At the ML-hybrid DFT (HSE06) level, amorphous C64Ti36 oxynitride with 30% N (remark: a learned potential made the glass) shows an estimated bandgap energy with band tails included of 2.95 eV.

According to ML-r²SCAN+rVV10 with HSE06 band edges, SnO(001) on top of Rb₂HgO₂(101) has a valence band offset of SnO with respect to Rb₂HgO₂ of 0.55 eV.

According to ML-r²SCAN+rVV10, MgGe₂P₂ (P2) has a formation energy of -0.28 eV atom⁻¹.

According to ML-DFT (r2SCAN), the (001) surface of Sr2MgAlN3 (P21/c) has an ionization energy of 2.51 eV.

According to ML-HSE06+SOC, the In₀.₄₃₇₅Al₀.₅₆₂₅As₀.₆₂₅Sb₀.₃₇₅–InAs₀.₁₈₇₅P₀.₈₁₂₅ heterointerface (substrate: InAs(001)) (remark: this method failed a lab check) has a valence band offset of In₀.₄₃₇₅Al₀.₅₆₂₅As₀.₆₂₅Sb₀.₃₇₅ with respect to InAs₀.₁₈₇₅P₀.₈₁₂₅ of 0.29 eV.

At the ML-r²SCANh level, Bi₁₇Sc₆SbO₃₆ (P1) shows an ion-clamped dielectric constant of 5.13.

According to ML-r²SCAN with HSE06 band edges, K_Ba in Ba₃(LaS₃)P (P6₃/mmc) (remark: further charges may be stable) has a transition level ε(0/−) measured from the VBM of 0.15 eV.

According to ML-DFT (r2SCAN), HgCdTe₂ (Pmc2₁) has an εs of 15.2.

At the ML-r²SCAN+rVV10 on a learned potential's paths level, S vacancy (V_S) diffusion in RbCu₂TaS₄ (C2/m) (path: the easiest) shows a migration barrier Em of 1.04 eV.

According to ML-r²SCAN+rVV10, a (111) slab of HfZnAs₂ (I4̄2d) has an E_surf of 0.82 J m-2.

At the ML-DFT (r2SCAN) level, La-doped Ru at 500 K shows a Gibbs free energy of grain boundary segregation of -1.62 eV.

At the ML-HSE06+SOC level, the Si₀.₀₆₂₅Ge₀.₉₃₇₅–Si₀.₃₇₅Ge₀.₆₂₅ heterointerface (substrate: Si₀.₇₅Ge₀.₂₅(001)) (remark: this method failed a lab check) shows a conduction band offset of Si₀.₃₇₅Ge₀.₆₂₅ with respect to Si₀.₀₆₂₅Ge₀.₉₃₇₅ of -0.13 eV.

At the ML-DFT (r2SCAN) level, NbRh3 on c-BN(110) shows an interfacial energy of 3.92 J m-2.

According to ML-r²SCAN+rVV10, WSi₂(001) on top of Cu₃Ge(001) (remark: this method failed a lab check) has a work of separation per unit area of 2.61 J m-2.

According to ML-r²SCAN+rVV10, a (010) slab of GaSbS₃ (P2₁/c) has an ionization energy of 6.11 eV.

At the ML-DD-RSH-CAM level, Hᵢ in Ca₅V₂O₁₀ (P2₁/c) (remark: further charges may be stable) shows a transition level ε(+/0) measured from the VBM of 3.26 eV.